ML-r2SCAN with HSE06's shift predicts that non-crystalline Te0.4S0.3Ge0.3 (remark: a learned potential made the glass; this method failed a lab check) has an estimated Eg (Tauc) of 0.80 eV.